Estimates for ideal, clean interfaces

We ran estimated r2SCAN+rVV10 on LaNi2(110) on top of RuO2(110) and found that its ideal work of separation is 3.7 J m-2.